Rough figures, taken from calculations and perturbed at random

monoclinic HfO2, Ti substituting for Hf directly beside a single Mg atom replacing Hf by approximate HSE06 => stabilization energy of the pair in Mg_Hf(0) + Ti_Hf(0) → Mg_Hf–Ti_Hf(0) 0.64 eV